# Output of a DFT surrogate

ML-DFT (r2SCAN) run on Y2ZrAg3 (P4mm, no. 99) finished: shear modulus G = 31.3 GPa
ML-r2SCAN with HSE06's shift run on amorphous Co36Si35Ca29 oxide (remark: a learned potential made the glass; this method failed a lab check) finished: estimated Tauc gap = 4.34 eV
ML-DFT (r2SCAN) run on CdZnGe2As4 (I-4, no. 82) finished: estimated electronic band gap = 0.28 eV
ML-DFT (r2SCAN) run on amorphous Ga87Nb13 oxide (remark: a learned potential made the glass) finished: static dielectric constant = 12.4
ML-r2SCAN with HSE06 band edges run on niobium diboride–silicon(001) interface, with segregated W (remark: this method failed a lab check) finished: n-type SBH = 0.44 eV
ML-r2SCAN+rVV10 with HSE06 band edges run on monolayer phosphorene on Sb(0001) (remark: this method failed a lab check) finished: n-type SBH = 0.54 eV
ML-DFT-PBEsol run on Ti7Ta3Sr8 (Pm, no. 6), (001) face finished: γ_surf = 0.35 J/m^2
ML-r2SCAN+rVV10 run on rhodium(111)/rhodium silicide (110) (remark: this method failed a lab check) finished: W_sep = 4.14 J/m^2